MgGaAt₅ (space group I4̄, No. 82) by ML-r2SCAN+rVV10 -> modulus of rigidity (G) 6.2 GPa
La2Mn2O3S2 (space group I4/mmm), La and Mn on each other's sites, charge: 0 by ML-r2SCAN -> close anti-site pair energy 2.90 eV
Mo₂Ru₅GaB₂ (space group P4/mbm, No. 127) by ML-r2SCAN -> modulus of rigidity (G) 157 GPa
Be₄Al₃BO₁₀ (space group P1, No. 1) by ML-r2SCAN -> electron effective mass 0.51 m₀